- SrAg₂GeS₄ in I222: ML-DFT (r2SCAN) vibrational free energy (600 K) -179 meV/atom
- Ti₂CoRhBi₂ in Pm: ML-r2SCAN+rVV10 vibrational free energy (600 K) -152 meV/atom